Machine-learning estimates, not calculations

| Crystal | Space group | Case | Functional | Pair binding energy (> 0 is attractive) for (I_O–Te_O)• from I_O• + Te_O× [eV] |
|---|---|---|---|---|
| monoclinic HfO2 | P21/c | I on O's site next to Te on O's site | surrogate DFT-HSE06 | 0.75 |